Approximate values from a learned model for known or invented materials (not calculations)

[ML-r2SCAN+U and HSE06] In2NiSnO6 (P2_1/c, #14): electronic permittivity = 4.36
[ML-r2SCAN and r2SCAN+rVV10] Mg6Zn4Hg5Te15 (P-1, #2): electronic permittivity = 7.66
[ML-r2SCAN] Pb2TiO4 (P4_2/mbc, #135): electronic permittivity = 5.83
[ML-r2SCAN] Li3BS3 (Pnma, #62): electronic permittivity = 3.48